bilayer ThSe3
functional: ML-r2SCAN+rVV10
remark: this method failed a lab check
work of separation W_sep: 0.277 J m⁻²